Wherever a method is named below, the value is a machine-learned estimate of what it would give, not a calculation or measurement. Some random noise has been added.

In this work, the binding energy E_b (neutral defects, positive means attraction) for the (V_Sb + Al_i) complex in zinc-blende GaSb at the ML-hybrid DFT (HSE06) level is 4.1 eV.
If ML-r2SCAN+rVV10 is used for In(101) deposited over 2.9 fluorine atoms per square nanometre on tetragonal zirconia-type ZrO2(001) (remark: this method failed a lab check: a work of adhesion's change between two substrates), the resulting work of adhesion (energy per area to part the interface into relaxed surfaces, leaving the impurity where the energy is lower) is 0.8 J/m2.
Next is calcium at the germanium position neighboring zirconium at an interstitial site (Ca_{Ge}–Zr_{i}) in quartz-type GeO2, where ML-hybrid DFT (HSE06) puts the complex binding energy (neutral pair from neutral constituents, > 0 is attractive) at about 7.9 eV.
Using ML-DFT (r2SCAN), we find that the interface segregation energy for WGe2 on Si(110) with interstitial carbon at the interface (remark: an idealized interface) is -1.6 eV.
